# Values estimated by a neural network for real and hypothetical materials (not simulated directly)

crystal; space group; system; theory; remark; result
LiSb2Te2; Cm, monoclinic; -; ML-r2SCAN+rVV10; -; formation energy from the elements -0.36 eV atom⁻¹
AgAuF5; C2/c, monoclinic; -; ML-PBEsol+U; -; static dielectric constant κ 6.9
NaSbO3/K0.5Ag0.5Nb0.75Sb0.25O3 heterojunction, pseudomorphic on NdGaO3(001); -; -; an ML model of a dielectric-dependent hybrid + spin-orbit coupling; this method failed a lab check; E_c(second layer) - E_c(first layer) 0.36 eV
Mg2RhBi(101) surface; P4/mmm, tetragonal; -; ML-r²SCAN; -; surface energy 0.62 J/m^2
amorphous As35Te41Se24; -; -; ML-r2SCAN with HSE06's shift; "a learned potential made the glass; this method failed a lab check"; estimated Tauc band gap 0.88 eV
Y3Mg on amorphous HfO2; -; -; ML-r²SCAN; a learned potential made the glass; unrelaxed W_sep 3.58 J/m^2
MnCr2O8; C2/m, monoclinic; Al_Mn; ML-r2SCAN with HSE06 band edges; further charges may be stable; transition level ε(−1/0) measured from the VBM 1.19 eV
Ca2NaN; Cmcm, orthorhombic; neutral Vac_Ca, calcium chemical potential at its upper limit; ML-r²SCAN; -; defect formation enthalpy ΔH_f 2.10 eV